Properties predicted by machine learning for possibly hypothetical materials (not calculations)

Q: What does ML-DFT-r2SCAN give for the (010) surface of Mg16Cr7WN24 in Pm?
A: The surface formation energy is 1.33 J/m2.

Q: What does ML-r²SCAN+rVV10 give for Cs4Ba2Th2InAuS10 in Cm (remark: without LO-TO splitting)?
A: The maximum zone-center phonon frequency (no LO-TO splitting) is 329 cm^-1.

Q: What does ML-DFT-HSE06 give for BaCl2 in P-62m?
A: The optical permittivity ε_opt is 3.07.

Q: What does ML-DFT-r2SCAN give for Ca3RuCu2 in Pmmm?
A: The B_0 is 45.8 GPa.

Task: estimate the ML-DFT-r2SCAN result for GePd5In2 in No. 69.
Answer: estimated bandgap 0.00 eV

Task: estimate the ML-DFT-r2SCAN result for Be in Al at 550 K.
Answer: grain boundary segregation free energy -0.38 eV

Task: estimate the ML-HSE06 + SOC result for InP0.375Sb0.625/In0.8125Ga0.1875Sb on In0.5625Al0.4375Sb(001) (remark: this method failed a lab check).
Answer: E_v(first layer) - E_v(second layer) -0.24 eV

Task: estimate the ML-DFT-r2SCAN result for amorphous Cr82Ba18 oxide (remark: a learned potential made the glass).
Answer: static k value 11.4